formula	symmetry	functional	result
Tb₂Mn₁₂P₇	P6̄	ML-r2SCAN, quasi-harmonic to first order	mean linear thermal expansion coefficient at room temperature from r2SCAN 14.4 ×10⁻⁶ K⁻¹
Ge₄TeO₃	R3m	ML-r2SCAN+rVV10	average linear thermal expansivity at room temperature 13.9 ×10⁻⁶ K⁻¹
Co₇Ru	R3̄m	ML-r2SCAN, quasi-harmonic to first order	mean linear thermal expansion coefficient at room temperature from r2SCAN 10.4 ×10⁻⁶ K⁻¹
ScMnP	Pnma	ML-r²SCAN	average linear thermal expansivity at room temperature 11.6 ×10⁻⁶ K⁻¹
Ti₂CoCu	P4/mmm	ML-r2SCAN, quasi-harmonic to first order	mean linear thermal expansion coefficient at room temperature from r2SCAN 9.4 ×10⁻⁶ K⁻¹
LiSc₄Ga₆Mo₆	Im3̄m	ML-r2SCAN, quasi-harmonic to first order	mean linear thermal expansion coefficient at room temperature from r2SCAN 9.4 ×10⁻⁶ K⁻¹
NbPd₆Sb	P31c	ML-r2SCAN, quasi-harmonic to first order	mean linear thermal expansion coefficient at room temperature from r2SCAN 12.7 ×10⁻⁶ K⁻¹
Ca₇B₂	P2/m	ML-r²SCAN	average linear thermal expansivity at room temperature 17.1 ×10⁻⁶ K⁻¹
MoNi₃	Pmmn	ML-r²SCAN	average linear thermal expansivity at room temperature 8.9 ×10⁻⁶ K⁻¹
In₇SbAs₈	P6₃/mmc	ML-r2SCAN+rVV10	average linear thermal expansivity at room temperature 6.4 ×10⁻⁶ K⁻¹
TaAl	P6̄m2	ML-r²SCAN	average linear thermal expansivity at room temperature 7.0 ×10⁻⁶ K⁻¹
indium titanate	Pnma	ML-r²SCAN	average linear thermal expansivity at room temperature 6.3 ×10⁻⁶ K⁻¹